Learned estimates of DFT results for real and hypothetical materials (not calculations)

Q: What does ML-HSE06 on a learned potential's paths give for interstitial selenium diffusion in As$_{2}$TeSe$_{2}$ [Pnma] (path: the easiest)?
A: The migration energy is 0.4 eV.

Task: estimate the ML-r2SCAN+rVV10 on a learned potential's paths result for $\mathrm{V_{Sr}}$ migration in Sr$_{3}$Ga$_{2}$As$_{4}$ [C2/c] (ion charge: 2, path: the easiest).
Answer: migration energy 0.9 eV

Q: What does ML-HSE06 on a learned potential's paths give for Cr vacancy migration in tetragonal Gd₂CrSiO₈ [I-4m2] (ion charge: 3, path: the easiest)?
A: The migration energy is 2.1 eV.

Task: estimate the ML-HSE06 on a learned potential's paths result for interstitial Na diffusion in triclinic NaVP₂Se₆ [P1] (ion charge: 1, path: the easiest).
Answer: migration energy 0.4 eV

Q: What does ML-r2SCAN+rVV10 on a learned potential's paths give for interstitial lithium diffusion in LiGe$_{3}$SbSe$_{5}$ [P1] (ion charge: 1, path: the easiest)?
A: The migration energy is 0.3 eV.

Q: What does ML-HSE06 on a learned potential's paths give for interstitial strontium diffusion in BaSrAuO$_{3}$ [C2/m] (ion charge: 2, path: the easiest)?
A: The migration energy is 1.1 eV.

Q: What does ML-r2SCAN on a learned potential's paths give for $\mathrm{V_{Mg}}$ migration in CuMgRhF$_{6}$ [P4$_{2}$nm] (ion charge: 1, path: the easiest)?
A: The migration energy is 1.1 eV.

Task: estimate the ML-HSE06 on a learned potential's paths result for interstitial fluorine diffusion in Ba$_{2}$Mn$_{2}$OS$_{2}$F$_{2}$ [I4/mmm] (ion charge: -1, path: the easiest).
Answer: migration energy 0.3 eV

Task: estimate the ML-r2SCAN on a learned potential's paths result for Cu migration by the vacancy mechanism in Ca2Cu2Zn [C2/c] (path: the easiest).
Answer: migration energy 0.8 eV

Q: What does ML-r2SCAN on a learned potential's paths give for interstitial neodymium diffusion in NdGd$_{3}$O$_{6}$ [Ia$\bar{3}$] (ion charge: 3, path: the easiest)?
A: The migration energy is 1.1 eV.

Task: estimate the ML-r2SCAN on a learned potential's paths result for $\mathrm{V_{Pb}}$ migration in Na$_{3}$Os$_{5}$Pb$_{2}$ [P2$_{1}$/c] (path: the easiest).
Answer: migration energy 1.3 eV

Q: What does ML-r2SCAN on a learned potential's paths give for $\mathrm{V_{As}}$ migration in Ni$_{3}$PdAs$_{4}$ [P$\bar{3}$m1] (path: the easiest)?
A: The migration energy is 1.0 eV.